Learned estimates of DFT results:

MgPd8V2 (space group C2/m) by ML-r²SCAN → permittivity at 633 nm (ε2) 30.4